Within ML-r2SCAN+rVV10, the AuIn$_2$ (111)/single-layer WSe$_2$ junction is found to have a unrelaxed work of separation of 0.39 J/m².
Ca$_4$Ba$_2$Hf$_5$TiO$_{18}$ (P2$_1$) was studied in ML-r2SCAN, where its electronic permittivity equals 4.33.
CoSi$_2$ in contact with β-Ga$_2$O$_3$ (-201) was studied in ML-r2SCAN, where its interface energy equals -0.14 J/m².
CsScCuS3 (P21/m) was studied in ML-HSE06, where its predicted band gap equals 0.00 eV.